Estimates for ideal, clean interfaces

P63/m Nb3Se4(10-10) on Fm-3m RbBr(100)
functional: surrogate r²SCAN+rVV10
remark: this method failed a lab check: work of separation
work of separation (WoS): 0.46 J/m2

orthorhombic KO(010) on a cubic CaF2(110) substrate
functional: surrogate r²SCAN+rVV10
work of separation (WoS): 0.56 J/m2

orthorhombic CrB(111) on a monoclinic TaSb2(001) substrate
functional: surrogate r²SCAN+rVV10
work of separation (WoS): 3.63 J/m2

cubic Pt(100) on a cubic Li2Te(110) substrate
functional: surrogate r²SCAN+rVV10
remark: this method failed a lab check: work of separation
work of separation (WoS): 1.92 J/m2

TiO2-terminated BaTiO3(001) covered by Ga(010)
functional: surrogate r²SCAN+rVV10
remark: this method failed a lab check: a work of adhesion's change between two substrates
interfacial cleavage energy: 1.02 J/m2

tetragonal WSi2(110) on an orthorhombic InSbS3(001) substrate
functional: surrogate r²SCAN+rVV10
remark: this method failed a lab check: work of separation
work of separation (WoS): 1.01 J/m2

cubic PrPt2(100) on a trigonal SiTe2(01-11) substrate
functional: surrogate r²SCAN+rVV10
work of separation (WoS): 2.23 J/m2

cubic TbAs(100) on a tetragonal TaP(001) substrate
functional: surrogate r²SCAN+rVV10
work of separation (WoS): 2.59 J/m2

Fm-3m Ag(111) on C2/m In2Si2O7(110)
functional: surrogate r²SCAN+rVV10
remark: this method failed a lab check: work of separation
work of separation (WoS): 0.98 J/m2

tetragonal Nb21S8(100) on a rhombohedral CaGa2As2(11-20) substrate
functional: surrogate r²SCAN+rVV10
remark: this method failed a lab check: work of separation
work of separation (WoS): 2.15 J/m2

orthorhombic Cu3AsS4(010) on an orthorhombic ZnSiN2(100) substrate
functional: surrogate r²SCAN+rVV10
work of separation (WoS): 1.23 J/m2

cubic Ni3Ge(110) on a trigonal ZrTe2(0001) substrate
functional: surrogate r²SCAN+rVV10
work of separation (WoS): 1.81 J/m2

tetragonal Nb21S8(100) on a hexagonal Nb3S4(10-10) substrate
functional: surrogate r²SCAN+rVV10
work of separation (WoS): 1.92 J/m2

tetragonal BaWO4(101) on a tetragonal CuBS2(101) substrate
functional: surrogate r²SCAN+rVV10
work of separation (WoS): 0.59 J/m2

cubic Ir(110) on a cubic Cr(110) substrate
functional: surrogate r²SCAN+rVV10
work of separation (WoS): 5.66 J/m2

cubic ScAl3(110) on an orthorhombic TlF(100) substrate
functional: surrogate r²SCAN+rVV10
remark: this method failed a lab check: work of separation
work of separation (WoS): 0.73 J/m2

tetragonal Ga2Te5(100) on an orthorhombic Cu2CdSiSe4(010) substrate
functional: surrogate r²SCAN+rVV10
work of separation (WoS): 0.31 J/m2

cubic SrTiO3(110) on a tetragonal AlInP2(001) [zincblende (100)] substrate
functional: surrogate r²SCAN+rVV10
work of separation (WoS): 0.73 J/m2

cubic RuTe2(111) on a trigonal CaMg2Sb2(0001) substrate
functional: surrogate r²SCAN+rVV10
work of separation (WoS): 1.01 J/m2

Fm-3m ScSb(100) on I-42d CuAlTe2(110)
functional: surrogate r²SCAN+rVV10
remark: this method failed a lab check: work of separation
work of separation (WoS): 0.69 J/m2

Fm-3m CdO(100) on Fm-3m BaS(100)
functional: surrogate r²SCAN+rVV10
work of separation (WoS): 0.67 J/m2

tetragonal YSi2(001) on a rhombohedral RbHoS2(11-20) substrate
functional: surrogate r²SCAN+rVV10
remark: this method failed a lab check: work of separation
work of separation (WoS): 0.68 J/m2

Pm-3m PdCu3(100) on R-3c LaAlO3(01-12)
functional: surrogate r²SCAN+rVV10
remark: this method failed a lab check: work of separation
work of separation (WoS): 1.36 J/m2

tetragonal TiAl(001) on a cubic TaIr3(111) substrate
functional: surrogate r²SCAN+rVV10
work of separation (WoS): 5.57 J/m2